Rough figures, taken from calculations and perturbed at random

approximate HSE06 run on α-GaN, Al_Ga-As_N pair finished: depth of the +1/0 level below the CBM = 2.64 eV
approximate HSE06 run on 4H-SiC, O_C-O_C complex finished: 0/-1 thermodynamic level below the CBM = -0.09 eV
approximate HSE06 run on monoclinic HfO2, nearest-neighbour configuration of a single S atom replacing O and the Ti_Hf substitutional defect finished: CBM-referenced depth of ε(+2/0) = 4.22 eV
approximate HSE06 run on sapphire (Al2O3), C_O substitution finished: -1/-2 transition level relative to the CBM (downward) = 2.54 eV
approximate HSE06 run on zincite (ZnO), Na at a site normally held by Zn as a nearest neighbour of one S atom in place of a host O atom finished: CBM-referenced depth of ε(+3/+1) = 1.76 eV
approximate HSE06 run on rock-salt MgO, one Ti atom in place of a host Mg atom immediately neighbouring the B_Mg substitutional defect (remark: B_Mg–Ti_Mg(-2) has rearranged away from the named sites; the host may rearrange around B_Mg–Ti_Mg(-2); some electrons of B_Mg–Ti_Mg(-2) may be the host's own; B_Mg–Ti_Mg can rearrange into a lower defect) finished: distance of the -1/-2 level below the conduction band = 0.42 eV
approximate HSE06 run on anatase TiO2 in I41/amd, Mg at a Ti site beside an Al_Ti substitution (remark: the host may rearrange around Al_Ti–Mg_Ti(+1); a lower state of Al_Ti–Mg_Ti(+1) may be missing; the host may rearrange around Al_Ti–Mg_Ti(0)) finished: distance of the +1/0 level below the conduction band = 2.28 eV
approximate HSE06 run on molybdenite (MoS2) in P63/mmc, substitutional F on the S site paired with Re on the Mo sublattice at nearest-neighbour distance finished: transition level below conduction band (0/-1) = 0.34 eV
approximate HSE06 run on zinc-blende CdTe in F-43m, 1NN complex of the Te monovacancy with the H interstitial finished: transition level below conduction band (+1/-1) = 0.28 eV
approximate HSE06 run on monoclinic ZrO2 in P21/c, Nb on the Zr sublattice next to a single Y atom replacing Zr finished: depth of the +1/0 level below the CBM = 4.29 eV
approximate HSE06 run on Hf0.5Zr0.5O2 in hafnia's polar orthorhombic form, with Hf and Zr in alternate (001) planes, first-neighbour pair formed by the W-on-Hf substitution and substitutional C on the O site (remark: some electrons of C_O–W_Hf(-4) may be the host's own) finished: transition level below conduction band (-2/-4) = 1.08 eV
approximate HSE06 run on hexagonal La2O3 in P-3m1, 1NN complex of substitutional Ge on the La site with one Ge atom in place of a host La atom (remark: the host may rearrange around Ge_La–Ge_La(+3)) finished: +3/+2 transition level relative to the CBM (downward) = 4.3 eV